Surrogate-model predictions

crystal  space group  system  method  remark  result
crystalline InGaZnO4, with Ga and Zn ordered in rows  -  extra Be atom between lattice sites immediately neighbouring Sn substituting for Ga  surrogate HSE06  -  binding energy in the neutral charge state -0.47 eV
GaN  P63mc  Se in interstitial configuration in the -2 charge state, wurtzite  ML-estimated r2SCAN  -  long-range migration barrier 1.31 eV
alpha-quartz SiO2  P3221  Ga on Si's site next to Sn on Si's site  ML-estimated HSE06  -  fixed-charge binding energy for Ga_Si(-1) + Sn_Si(0) → Ga_Si–Sn_Si(-1) -0.05 eV
ZnTe  F-43m  Ru migration by the interstitial mechanism, zinc-blende, charge +1  surrogate r2SCAN  -  diffusion barrier 0.73 eV
2H-MoS2  P63/mmc  S interstitial and the Sc_Mo substitutional defect on neighbouring sites  ML-HSE06  -  binding energy of the complex formed via Sc_Mo(-1) + S_i(+2) → Sc_Mo–S_i(+1) 1.86 eV
SiGe  F-43m  Al on interstitial sites with charge +3, ordered zinc-blende  ML-estimated HSE06  -  rate-limiting migration barrier 0.97 eV
4H-SiC  -  -4 state of Ba on C moving with a neighbouring V_C  surrogate r2SCAN  -  long-range migration barrier 4.47 eV
fluorite CaF2  -  Se on F's site next to interstitial Cu  ML-HSE06  shallow levels aren't counted  (+1/0) level measured from the valence band maximum 4.06 eV
GaSb  F-43m  +3 state of Ga-site Y with an adjacent Ga vacancy, zinc-blende  surrogate r2SCAN  -  kinetic barrier to long-range diffusion 1.88 eV
bixbyite Y2O3  -  N_O-Sc_Y complex  ML-predicted HSE06  -  fixed-charge binding energy (q = -1) 0.14 eV
diamond cubic Si  Fd-3m  Fe_i-Na_i complex  ML-predicted HSE06  -  binding energy (positive if they attract) (Fe_i(+1) + Na_i(+1) → Fe_i–Na_i(+2)) -0.25 eV
ZrO2  P42/nmc  migration of interstitial In, tetragonal, charge +1  estimated r2SCAN  -  migration barrier 1.43 eV
MgO  Fm-3m  single C atom replacing Mg directly beside Ti substituting for Mg  surrogate HSE06  shallow levels aren't counted  thermodynamic charge transition level (+4/+3) from the valence band 2.44 eV
tetragonal SrTiO3  -  Fe on Sr's site next to Sc on Ti's site  estimated HSE06  -  binding energy with the Fermi level at the conduction band's bottom -0.08 eV
wurtzite AlN  -  Sb on the Al sublattice and Ga occupying one Al site on neighbouring sites  ML-predicted HSE06  -  energy released by the reaction Ga_Al(0) + Sb_Al(0) → Ga_Al–Sb_Al(0) 0.06 eV
Ga2O3  C2/m  interstitial Pd atom carrying total charge 0, β-phase  ML-predicted r2SCAN  -  activation energy for migration 0.34 eV
β-Si3N4  -  Al on Si's site next to interstitial O  surrogate HSE06  -  binding energy for Al_Si(-1) + O_i(0) → Al_Si–O_i(-1) 0.37 eV
HfZrO4  Pc  single Ca atom replacing Zr and one Zn atom in place of a host Zr atom on neighbouring sites, an ordered alloy  estimated HSE06  -  binding energy (attraction positive) for Ca_Zr(0) + Zn_Zr(+1) → Ca_Zr–Zn_Zr(+1) 1.1 eV
monoclinic HfO2  -  B_Hf-Te_O complex  ML-predicted HSE06  shallow levels aren't counted  transition level above valence band (+5/+3) 1.11 eV
tetragonal rutile SnO2  -  single O atom replacing Sn directly beside Ta at a site normally held by Sn  ML-predicted HSE06  -  binding energy with the Fermi level at mid-gap 0.74 eV
zinc-blende ZnS  -  vacancy-mediated Nb_Zn (V_Zn partner) in charge state -1  estimated r2SCAN  -  migration energy 1.64 eV
hexagonal La2O3  P-3m1  In_La-V_La pair  estimated HSE06  shallow levels aren't counted  ε(-3/-5) − E_V 5 eV
Al2O3  -  C on interstitial sites with charge 0, θ-phase  ML-estimated HSE06  -  hopping barrier for long-range diffusion 1.6 eV
alpha-quartz GeO2  P3121  nearest-neighbor pair of a Fe atom at an interstitial site and a Sn atom occupying a Ge site  ML-predicted HSE06  -  pair binding energy at total charge +2 0.1 eV
zinc-blende CdTe  -  interstitial Ru with charge 0  estimated r2SCAN  -  migration enthalpy 0.77 eV
HfSiO4  I41/amd  +1 state of the B interstitial, zircon-type  ML-r2SCAN  -  hopping barrier for long-range diffusion 1.25 eV
zincite (ZnO)  -  complex of Ga replacing a Zn atom and a Fe_i interstitial  ML-predicted HSE06  -  energy gain upon Ga_Zn(+1) + Fe_i(+2) → Ga_Zn–Fe_i(+3) -1.07 eV
CuAu-I ordered InGaAs2  P-4m2  one Zn atom in place of a host Ga atom immediately neighbouring interstitial Mn, an ordered alloy  surrogate HSE06  -  neutral complex dissociation energy 1.07 eV
diamond-cubic Ge  -  first-neighbour pair formed by a single F interstitial and a single Ag atom replacing Ge  estimated HSE06  -  binding energy, neutral complex from neutral partners 0.86 eV
zircon, ZrSiO4  -  nearest-neighbour pair of the P-on-Si substitution and Ge occupying one Si site  ML-estimated HSE06  shallow levels aren't counted  thermodynamic -1/-3 level above the valence band 6.04 eV
InP  F-43m  Zr on interstitial sites carrying total charge 0, zinc-blende  surrogate r2SCAN  -  migration energy 1.33 eV
Sc2O3  Ia-3  interstitial Pt atoms in the +2 charge state, bixbyite  ML-estimated HSE06  -  energy barrier for diffusion (excluding formation) 1.89 eV